These calculated values have been blurred a little, so none is exact

compound, symmetry, case, theory, remark, result
polar orthorhombic HfO2, -, carbon atom occupying an oxygen site paired with nitrogen in place of one oxygen atom, approximate HSE06, -, transition level above valence band (0/-1) 3.93 eV
4H-SiC, -, single Cl atom replacing C as a nearest neighbour of As on the Si sublattice, approximate HSE06, -, transition level above valence band (0/-1) 2.75 eV
hexagonal La2O3, P-3m1, first-neighbour pair formed by Al on the La sublattice and the N_O substitutional defect, approximate HSE06, -, position of the +4/+2 level above the VBM 1.83 eV
"Hf0.5Zr0.5O2 in hafnia's polar orthorhombic form, with Hf and Zr in alternate (001) planes", -, V_Hf vacancy beside W on the Hf site, approximate HSE06, the host may rearrange around W_Hf–v_Hf(+1); W_Hf–v_Hf can rearrange into a lower defect; a level of W_Hf–v_Hf may be missing, thermodynamic +1/-2 level above the valence band 1.98 eV
α-Al2O3, -, 1NN complex of La substituting for Al with La at a site normally held by Al, approximate HSE06, -, ε(+1/0) referenced to the valence band edge 0.85 eV
low quartz (SiO2), -, As_Si-P_Si pair, approximate HSE06, the host may rearrange around As_Si–P_Si(0), +2/0 thermodynamic level (from VBM) 2.85 eV
bixbyite Y2O3, -, missing O atom, approximate HSE06, -, transition level for 0/-1 relative to the VBM 5.11 eV
monoclinic ZrO2, -, Zr vacancy beside a F_O substitution, approximate HSE06, the host may rearrange around F_O–v_Zr(0); F_O–v_Zr can rearrange into a lower defect, 0/-3 level relative to the VBM 1.94 eV
diamond, -, P substituting for C beside a Be_C substitution, approximate HSE06, -, ε(0/-1) above the valence band maximum 1.85 eV
zinc-blende InP, F-43m, Mg on In's site next to a vacancy of In, approximate HSE06, Mg_In–v_In(0) can rearrange into a lower defect; the host may rearrange around Mg_In–v_In(0); Mg_In–v_In can rearrange into a lower defect, (0/-3) level measured from the valence band maximum 1.21 eV
c-Si, -, complex of a B_Si substitution and a Zn atom occupying a Si site, approximate HSE06, -, ε(-1/-2) above the valence band maximum 0.93 eV
beta-Si3N4, P63/m, nearest-neighbor pair of C on the Si site and C replacing a N atom, approximate HSE06, -, -1/-3 charge-state transition energy above the VBM 4.94 eV